Near room temperature, the ML-estimated tensile modulus of the hafnium niobium boride Hf0.31Nb0.69B2 is 533 GPa.